Estimates for ideal, clean interfaces

According to estimated r2SCAN+rVV10, RbNdSe2(0001) (R-3m) on a Sb2Te2Se(0001) (R-3m) substrate has an ideal work of separation (W_sep) of 0.33 J/m^2.
At the estimated r2SCAN+rVV10 level, PtSn(10-10) (P6_3/mmc) on a Pt2Ge(10-10) (P-62m) substrate shows an ideal work of separation (W_sep) of 2.25 J/m^2.
According to estimated r2SCAN+rVV10, Mo2C(111) covered by Y(0001) (remark: this method has passed no lab check, and failed one on pairs that react) has a separation work of 3.4 J/m^2.
At the estimated r2SCAN+rVV10 level, TiRu(111) (Pm-3m) on a TmMg(100) (Pm-3m) substrate shows an ideal work of separation (W_sep) of 3.96 J/m^2.
At the estimated r2SCAN+rVV10 level, LaNi2(100) (Fd-3m) on a La2O2S(0001) (P-3m1) substrate (remark: this method failed a lab check: work of separation) shows an ideal work of separation (W_sep) of 1.3 J/m^2.
According to estimated r2SCAN+rVV10, AuZn(100) (Pm-3m) on a Nb4N5(001) (I4/m) substrate has an ideal work of separation (W_sep) of 2.35 J/m^2.
At the estimated r2SCAN+rVV10 level, IrO2(100) (P4_2/mnm) on a SrSi6N8(010) (Imm2) substrate (remark: this method failed a lab check: work of separation) shows an ideal work of separation (W_sep) of 2.52 J/m^2.
According to estimated r2SCAN+rVV10, Ir(001) on Mo2N(001) (anti-anatase structure) (remark: this method has passed no lab check, and failed one on pairs that react) has a separation work of 4.57 J/m^2.
At the estimated r2SCAN+rVV10 level, Fddd InOF(101) on F-43m NbFeSb(110) shows an ideal work of separation (W_sep) of 1.83 J/m^2.
According to estimated r2SCAN+rVV10, NdHg(110) (Pm-3m) on a MgPd(110) (Pm-3m) substrate has an ideal work of separation (W_sep) of 2.01 J/m^2.
According to estimated r2SCAN+rVV10, SrHg(111) (Pm-3m) on a Pd2Si(0001) (P-62m) substrate has an ideal work of separation (W_sep) of 1.96 J/m^2.
According to estimated r2SCAN+rVV10, In(101) (I4/mmm) on a Fe2O3(0001) (R-3c) substrate (remark: this method failed a lab check: work of separation) has an ideal work of separation (W_sep) of 1.36 J/m^2.
According to estimated r2SCAN+rVV10, Pt(100) (Fm-3m) on an Au(100) (Fm-3m) substrate has an ideal work of separation (W_sep) of 3.38 J/m^2.
According to estimated r2SCAN+rVV10, rutile-type SiO2(110) covered by Ni(111) (remark: this method failed a lab check: a work of adhesion's change between two substrates) has a separation work of 1.18 J/m^2.
According to estimated r2SCAN+rVV10, P4/mmm CoPt(101) on Pm-3m Na3OCl(100) (remark: this method failed a lab check: work of separation) has an ideal work of separation (W_sep) of 1.02 J/m^2.
At the estimated r2SCAN+rVV10 level, I4/mcm Hf2Si(101) on Pm-3m TiTc(100) shows an ideal work of separation (W_sep) of 4.78 J/m^2.
At the estimated r2SCAN+rVV10 level, Nb5Si3(100) (I4/mcm) on a TmTl(100) (Pm-3m) substrate shows an ideal work of separation (W_sep) of 3.12 J/m^2.
According to estimated r2SCAN+rVV10, Pt(100) (Fm-3m) on an YCu5(0001) (P6/mmm) substrate has an ideal work of separation (W_sep) of 5.1 J/m^2.
At the estimated r2SCAN+rVV10 level, PdAs2(111) (Pa-3) on a Cr2O3(0001) (R-3c) substrate (remark: this method failed a lab check: work of separation) shows an ideal work of separation (W_sep) of 1.42 J/m^2.
According to estimated r2SCAN+rVV10, ZrPtGe(001) (Pnma) on a Nd2O2Se(0001) (P-3m1) substrate (remark: this method failed a lab check: work of separation) has an ideal work of separation (W_sep) of 1.73 J/m^2.
At the estimated r2SCAN+rVV10 level, PrPt2(100) (Fd-3m) on a Ni3Si(100) (Pm-3m) substrate shows an ideal work of separation (W_sep) of 3.7 J/m^2.
At the estimated r2SCAN+rVV10 level, Fm-3m Rb2S(111) on P63/m LaBr3(11-20) shows an ideal work of separation (W_sep) of 0.25 J/m^2.
At the estimated r2SCAN+rVV10 level, Pt2Ge3(100) (Pnma) on a MgSiAs2(100) (I-42d) substrate (remark: this method failed a lab check: work of separation) shows an ideal work of separation (W_sep) of 2.07 J/m^2.
According to estimated r2SCAN+rVV10, Fm-3m NiSi2(110) on P213 RhSi(110) has an ideal work of separation (W_sep) of 2.36 J/m^2.